Rough figures, taken from calculations and perturbed at random

| compound | space group | system | theory | remark | result |
|---|---|---|---|---|---|
| sapphire (Al2O3) | - | carbon-germanium pair (C_Al–Ge_Al) | approximate HSE06 | C_Al–Ge_Al(-3) has rearranged away from the named sites; the host may rearrange around C_Al–Ge_Al(-3); the host may rearrange around C_Al(-2) | Eb for (C_Al–Ge_Al)[3−] from C_Al[2−] + Ge_Al[−] (energy cost of separating the pair) 1.68 eV |
| monoclinic HfO2 | P2_1/c | niobium-sulfur pair (Nb_Hf–S_O) | approximate HSE06 | a level of Nb_Hf–S_O may be missing | transition level ε(3+/5+) measured from the VBM 1.43 eV |
| GaInO4Zn | P2/m | fluorine-tin pair (F_O–Sn_In), an ordered alloy | approximate HSE06 | - | Eb for (F_O–Sn_In)[2+] from F_O[+] + Sn_In[+] (energy cost of separating the pair) -0.81 eV |
| wurtzite GaN | P63mc | S on N's site next to Sn on Ga's site | approximate HSE06 | - | Eb for EF = Ev + Eg/2 (energy cost of separating the pair) -0.73 eV |